Estimates, from a fitted model

Columns: ML-estimated band gap [electron-volts]; ML-estimated formation enthalpy [eV per atom]; ML-estimated thermal conductivity κ [W/(m K)]; ML-estimated Debye temperature [K]
Cs2ZnSi2S6 = 4.01, -1.23, 0.90, 200
BiLiBr4 = 2.87, -1.05, 0.407, 130
Si0.62Ag2Sn0.38S3 = 2.11, -0.43, 0.233, 210
C2I3F11 = 3.56, -1.32, 1.00, 140
RbF0.75Br0.25 = 8.11, -2.65, 1.32, 200
W9Ba2Se11 = 0.66, -0.73, 1.49, 210
MgPrAsO = 1.95, -2.23, 4.11, 360
Cu6GeMoSe8 = 1.08, -0.33, 2.03, 230
YLiK2Cl6 = 7.01, -2.43, 1.04, 240
Al0.8In0.2As (P63mc) = 2.16, -0.55, 8.8, 340
PbSr2S4 = 1.76, -1.48, 0.96, 220
Lu2Se3 (lutetium sesquiselenide) = 2.41, -2.02, 3.08, 220
BiSr3CNBr2 = 1.58, -1.31, 1.03, 180
EuCd0.75Hg0.25GeS4 = 2.44, -1.15, 1.21, 230
CaBr1.9I0.1 = 6.43, -2.33, 1.42, 170
Al0.81B0.19N = 5.89, -1.51, 11.6, 950
Pb2GdCsS4 = 1.97, -1.30, 0.61, 180
Sn4LaGe3SbSe7.8O5.2 = 1.66, -1.10, 0.86, 200
Cd0.33Ca0.67O = 4.08, -2.63, 5.6, 500
Cd2As3Cl = 1.54, -0.38, 1.30, 200
TiCd3S7 = 1.84, -0.79, 1.10, 260
Cs2AgBiBr5.21I0.79 = 2.23, -1.23, 0.310, 130
SbSRu = 0.95, -0.47, 10.4, 420
Sn2SbO2I3 = 1.74, -0.91, 0.79, 150